NiZnCa₆O₈ (P4/mmm, no. 123); ML-r2SCAN+U shifted to the HSE06 gap; threshold energy for direct absorption of 10 per micrometer: 5.1 eV
TaBaKO₄ (I4mm, no. 107); ML-r2SCAN shifted to the HSE06 gap; threshold energy for direct absorption of 10 per micrometer: 5.3 eV
VCs₃O₃S (P1̄, no. 2); ML-r2SCAN shifted to the HSE06 gap; threshold energy for direct absorption of 10 per micrometer: 4.4 eV
HgRbSbF₆ (P312, no. 149); ML-r2SCAN shifted to the HSE06 gap + spin-orbit coupling; threshold energy for direct absorption of 10 per micrometer: 4.3 eV
InAs(P2O7)2 (Pna21); ML-r2SCAN shifted to the HSE06 gap; threshold energy for direct absorption of 10 per micrometer: 6.6 eV
In₃Li₂CsF₁₂ (R3̄m, no. 166); ML-r2SCAN shifted to the HSE06 gap; threshold energy for direct absorption of 10 per micrometer: 7.6 eV
SnThRb₂Te₄ (P2/m, no. 10); ML-r2SCAN+rVV10 shifted to the HSE06 gap; threshold energy for direct absorption of 10 per micrometer: 2.5 eV
Ca₅O₇ (P1̄, no. 2); ML-r2SCAN+rVV10 shifted to the HSE06 gap; threshold energy for direct absorption of 10 per micrometer: 6.0 eV